All values below are estimates from a machine-learned model of what the named method would give, not calculations or measurements. Some random noise has been added.

For reference, the estimated r2SCAN+rVV10 relaxed work of adhesion for the In(101)/Ti-terminated Mn5Si3-structured Ti5Si3(0001) boundary decorated with Ti at a coverage of 0.62 ML (remark: this method has passed no lab check, and failed one on pairs that react) is about 3.6 J/m².
The value we adopt for the estimated r2SCAN+rVV10 relaxed separation work of the Ru(0001)/rock salt-structured MgO(001) junction incorporating a sheet density of 1.0e15 Zr atoms per cm² (remark: this method failed a lab check: a work of adhesion's change between two substrates) is about 1.5 J/m².
[estimated r2SCAN+rVV10] The relaxed adhesion energy (work per area to split the interface, minimized over which surface keeps the impurity) for CuAu(101) deposited over B at 3.9 atoms per nm² on lithiophosphate-structured Li3PO4(110) (remark: this method failed a lab check: a work of adhesion's change between two substrates) is 0.91 J/m².
Within the estimated r2SCAN+rVV10 approximation, the separation energy per unit area (after relaxation, impurity kept on the side that minimizes the energy) for Pt-terminated delafossite-structured PtCoO2(0001) covered first with 8.8e14 atoms/cm² of S and then with Fe(110) (remark: this method has passed no lab check, and failed one on pairs that react) takes the value about 3.0 J/m².
Within estimated r2SCAN+rVV10, the relaxed film-substrate work of separation for Nb(110) in contact with rock salt-structured TiN(001) across an interface containing 12.3 atoms of Al per square nanometre (remark: this method has passed no lab check, and failed one on pairs that react) comes to 1.7 J/m².
Within estimated r2SCAN, the film-substrate work of separation (including relaxation, with the impurity remaining on the surface where it is more stable) for Ta(110) on fluorite-structured SrF2(111) with an amount of Cl equivalent to 2/3 ML where the two meet (remark: not checked against measurements) comes to 0.10 J/m².
